Estimates from a network trained on simulations for real and hypothetical materials:

a-B$_{0.7}$Al$_{0.19}$Ti$_{0.11}$O$_{1.555}$ by ML-r2SCAN with HSE06's shift (remark: a learned potential made the glass; this method failed a lab check) → estimated Tauc bandgap E$_{g}$ 4.68 eV
orthorhombic Y$_{6}$CoCu$_{5}$ [Cmmm] by ML-DFT (r2SCAN) → modulus of rigidity 36.2 GPa
tetragonal La$_{2}$Y$_{4}$Ge$_{3}$O$_{2}$ [I4/mmm] by ML-DFT (r2SCAN) → bulk modulus 81 GPa
MnBi(10-10) grown on Pd$_{4}$S(001) by ML-r2SCAN+rVV10 (remark: this method failed a lab check) → work per unit area to separate the interface into two free surfaces 2.68 J/m^2
orthorhombic Mg$_{14}$CdFeO$_{16}$ [Pmmm] by ML-r2SCAN+U (remark: without LO-TO splitting) → highest-frequency Γ mode without LO–TO splitting 646 cm⁻¹
orthorhombic Mg$_{2}$ZnTeS$_{2}$ [Cmc2$_{1}$], (110) slab, from the bulk band edges by ML-r2SCAN+rVV10 → ionization energy 6.29 eV
BaSnTe2 [R-3m] by ML-r2SCAN+rVV10 → modulus of rigidity 20.4 GPa
trigonal Bi$_{2}$VTe$_{3}$ [P-3m1], (0001) slab by ML-rev-vdW-DF2 → work function φ 4.57 eV
Mg solute in Mo at 600 K by ML-DFT (r2SCAN) → intergranular segregation free energy -0.52 eV
Al$_{0.125}$Ga$_{0.875}$As$_{0.6875}$P$_{0.3125}$/InAlAs (In fraction 0.125) heterostructure on In$_{0.125}$Al$_{0.875}$As(001) by ML-HSE06 + spin-orbit coupling (remark: this method failed a lab check) → band offset CBM(In$_{0.125}$Al$_{0.875}$As) − CBM(Al$_{0.125}$Ga$_{0.875}$As$_{0.6875}$P$_{0.3125}$) 0.06 eV
hexagonal Sr$_{3}$RhIn$_{3}$Ge$_{2}$ [P-62m] by ML-DFT (r2SCAN) → modulus of rigidity 31.8 GPa
a-C–H (87 at.% C and 13 at.% H, 2.639 g/cc) by ML-r2SCAN+rVV10 (remark: a learned potential made the glass) → formation energy 0.52 eV per atom
a-La$_{0.16}$As$_{0.15}$Se$_{0.69}$ by ML-r2SCAN+rVV10 (remark: a learned potential made the glass) → material density 4.97 g cm⁻³
orthorhombic BiMg$_{2}$O$_{2}$(TaO$_{4}$) [Cmcm], V$_{\mathrm{Ta}}^{0}$ center, in the tantalum-rich limit by ML-DFT (r2SCAN) → formation energy E$_{f}$ 14.81 eV
YZnPO [R-3m], B on P's site, in the growth that favours it most by ML-r2SCAN with HSE06 band edges (remark: further charges may be stable) → formation energy for E$_{F}$ in the middle of the band gap 2.47 eV
δ-NbN(100)/hexagonal MoS$_{2}$(0001), lattice match 2 by ML-r2SCAN+rVV10 with HSE06 band edges (remark: this method failed a lab check) → electron barrier height 0.35 eV
monolayer TiS3 on Ru(11-20) by ML-r2SCAN+rVV10 → unrelaxed work of separation W$_{sep}$ 5.06 J/m^2
Al2MoO6 [P42/mnm], Si on Al's site by ML-r2SCAN with HSE06 band edges (remark: further charges may be stable) → (0/+) CTL above the VBM 1.67 eV
C7NbN8 [Fm-3m] by ML-DFT (r2SCAN) → α$_{V}$/3 at room temperature 5.7 10⁻⁶/K
a-SiO$_{2}$/a-HfO$_{2}$ (oxide layer: 75% Ho + 25% V) by ML-DFT (r2SCAN) (remark: a learned potential made the glass; this method failed a lab check; the HfO2 is largely crystalline) → shift in threshold voltage -0.262 V
hexagonal Er$_{6}$MnTe$_{2}$ [P-62m] by ML-DFT (PBEsol) → enthalpy of formation -0.59 eV per atom
Ca solute in Ni at 800 K by ML-DFT (r2SCAN) → intergranular segregation free energy -1.59 eV
amorphous Ta11As11Sb4Se74 by ML-r2SCAN with HSE06's shift (remark: a learned potential made the glass; this method failed a lab check) → estimated Tauc bandgap E$_{g}$ 1.46 eV
LaTaO$_{4}$(001) grown on TaTe$_{4}$(110) by ML-r2SCAN+rVV10 (remark: this method failed a lab check) → work per unit area to separate the interface into two free surfaces 0.42 J/m^2
R-3m KPrO2(0001) on P63/mmc Sc2O2S(0001), fit 2 by ML-r2SCAN+rVV10 with HSE06 band edges (remark: 4f levels left out) → band offset VBM(KPrO$_{2}$) − VBM(Sc$_{2}$O$_{2}$S) 2.46 eV
tetragonal BiPu$_{3}$Te$_{2}$ [P4/mmm] by ML-r2SCAN+rVV10 → estimated energy gap 0.00 eV
orthorhombic FePt$_{5}$ [Cmmm] by ML-DFT (PBEsol) → room-temperature resistivity 11.9 μΩ cm
LaSnOS2 [P4/nmm] by ML-DFT (r2SCAN) → estimated energy gap 0.00 eV
amorphous Zr50Nb50 oxide by ML-DFT (r2SCAN) (remark: a learned potential made the glass) → static dielectric constant 23.3
amorphous Te46B33Ge12Bi9 oxide by ML-r2SCAN+rVV10 (remark: a learned potential made the glass) → modulus of elasticity in tension 46.7 GPa
hexagonal RbZn$_{4}$SbO$_{7}$ [P6$_{3}$mc] by ML-DFT (r2SCAN) → isotope-pure κ$_{ph}$ at room temperature, averaged over directions (BTE, r2SCAN) 5.4 W/(m K)
NdPS [Pnma], Br on S's site, in the growth that favours it most by ML-r2SCAN with HSE06 band edges (remark: further charges may be stable) → formation energy for E$_{F}$ in the middle of the band gap -0.22 eV